Approximate values from a learned model (not first-principles results).

- triclinic K2SnS3 (potassium trithiostannate) (P-1, no. 2): ML-r2SCAN+rVV10 (remark: without LO-TO splitting) highest phonon wavenumber at q = 0 (without LO–TO splitting) 385 cm⁻¹
- monoclinic AgBrI (P21/c, no. 14): ML-HSE06 formation enthalpy -0.2 eV atom⁻¹
- triclinic Ni9MgO10 (P-1, no. 2): ML-HSE06 formation enthalpy -1.5 eV atom⁻¹
- In0.375Ga0.625As0.5P0.5/GaAs1−xPx (x = 0.8125), strained to InP (001): ML-HSE06 with spin–orbit coupling (remark: this method failed a lab check) barrier height for electrons going from In0.375Ga0.625As0.5P0.5 to GaAs0.1875P0.8125 0.1 eV
- triclinic Sr4Ge2Te5Se3 (P1, no. 1), (001) surface plane: ML-r2SCAN+rVV10 E_surf 0.4 J m⁻²
- Ta3AlC2(0001) on top of hexagonal GaN(10-10): ML-r2SCAN+rVV10 (remark: this method failed a lab check) interfacial work of separation 3.5 J m⁻²
- PtCoZn2 (Fm-3m), (110) surface: ML-RPBE ΔE_ads(OH) at the RPBE level 0.0 eV
- monoclinic Na2Te2O5 (sodium ditellurite) (C2/c, no. 15), (11-1) surface plane: ML-r2SCAN+D4 E_surf 0.3 J m⁻²
- LuInO3 (P63cm), interstitial O: ML-HSE06 (remark: further charges may be stable) (0/1−) charge transition level above the VBM 2.2 eV
- amorphous PbO–TiO2–Y2O3 (55.7 mol% PbO, 30.7 mol% TiO2, 13.6 mol% Y2O3): ML-r2SCAN+rVV10 (remark: a learned potential made the glass) density (d) 6.7 g/cm³
- ZrSc8SnN8 (C222): ML-r2SCAN K_0 182 GPa
- amorphous Al0.42Sc0.28Si0.26Mg0.04O1.32N0.2: an ML model of a learned potential mass per unit volume 3.1 g/cm³